Estimated by a model fitted to DFT

crystal	method	separation work [J/m²]
hexagonal Hf(0001) covered by orthorhombic ZrPtGe(100)	ML-r²SCAN+rVV10	3.92
cubic Mo$_{3}$Ga(110) covered by tetragonal FePt(001)	ML-r²SCAN+rVV10	5.61